* Zr3Cu2Zn (Fd-3m): ML-r²SCAN phonon-limited resistivity at 300 K 242 μΩ cm
* F6PuSc (R-3): ML-r²SCAN+U mean electron effective mass 20.1 m_e
* Fe2MnNi3O8 (Imma): ML-r²SCAN+U (remark: without LO-TO splitting) highest zone-center phonon frequency 688 cm-1
* tetragonal W5Si3(110) on a hexagonal Pt2Ge(10-10) substrate, coincidence cell 2: ML-r²SCAN+rVV10 (remark: this method failed a lab check) work of separation 4.16 J/m²
* F6MgRbSc (Imma): ML-HSE06 estimated band gap 8.66 eV
* ORhZr3 (Cmcm), (010) surface: ML-LDA work function 3.86 eV
* amorphous titanium bismuth zirconium oxide (Ti0.54Bi0.3Zr0.16O1.85): ML-r²SCAN+rVV10 (remark: a learned potential made the glass) density 5.93 g/cm³
* C10H8 (P21/c): ML-r²SCAN bulk modulus 10.9 GPa
* InPd5Zn2Zr2 (Cmcm), (011) surface: ML-r²SCAN+rVV10 work function 4.40 eV
* Y2Cu6Te5Rh3Au (P-6m2): ML-r²SCAN phonon-limited resistivity at 300 K 60 μΩ cm
* Pt(001)/Ca-ended CaZrO3(010): ML-r²SCAN+rVV10 with HSE06 band edges electron barrier 2.54 eV
* amorphous As53Ge16Se31: ML-r²SCAN+rVV10 (remark: a learned potential made the glass) density 4.60 g/cm³
* cubic Rb2O(111) on a rhombohedral RbLuSe2(0001) substrate: ML-r²SCAN+rVV10 (remark: this method failed a lab check) work of separation 0.81 J/m²
* CoGa deposited on SiGe(110): ML-r²SCAN interface energy 0.65 J/m²
* YGa6 deposited on Si(100): ML-r²SCAN with HSE06 band edges (remark: this method failed a lab check) electron barrier 0.23 eV
* amorphous Te-As-Se (18 at.% As and 15 at.% Se, balance Te): ML-r²SCAN+rVV10 (remark: a learned potential made the glass) formation energy 0.10 eV/atom
* GeO7Sb2 (P21/c), neutral O monovacancy, under oxygen-rich conditions: ML-r²SCAN formation energy 3.00 eV
* Nb(100)–1L MoSSe (S side down) interface: ML-r²SCAN+rVV10 with HSE06 band edges (remark: this method failed a lab check) electron barrier 0.85 eV
* Ca2MgO6Sb (P21/c): ML-r²SCAN bulk modulus 132 GPa
* Y in W at 450 K: ML-r²SCAN free energy of segregation to grain boundaries -1.87 eV
* Nb11VIr14Pd4 (Immm): ML-r²SCAN plasma frequency 3.62 eV
* Tl(0001) on GaN(10−10) (wurtzite structure): ML-r²SCAN+rVV10 with HSE06 band edges electron barrier 1.26 eV
* Y4AcNi (I4/m): ML-r²SCAN formation energy -0.06 eV/atom
* amorphous Ti-Si-Se-Ge (32 at.% Si, 20 at.% Se and 13 at.% Ge, balance Ti): ML-r²SCAN (remark: a learned potential made the glass) static dielectric constant 17.3
* La3AsSe6 (Cmc21): ML-r²SCAN and r²SCAN+rVV10 static dielectric constant 14.7
* cubic GeTe(111) on a trigonal SrMg2N2(0001) substrate: ML-r²SCAN+rVV10 (remark: this method failed a lab check) work of separation 0.89 J/m²
* Nb2CS2–1L WSSe (S side down) interface: ML-r²SCAN+rVV10 unrelaxed work of separation 0.34 J/m²
* amorphous silicon magnesium oxide (Si0.62Mg0.38O1.62): an ML model of a learned potential density 2.48 g/cm³
* amorphous Bi24Te47S29: ML-r²SCAN+rVV10 (remark: a learned potential made the glass) Young's modulus 21.1 GPa
* CuIn (Pm-3m), (211) surface: ML-r²SCAN work function 4.31 eV
* Al(110)–1L BiOCl interface: ML-r²SCAN+rVV10 unrelaxed work of separation 0.34 J/m²
* Ni on H-terminated diamond(001): ML-r²SCAN interface energy 2.66 J/m²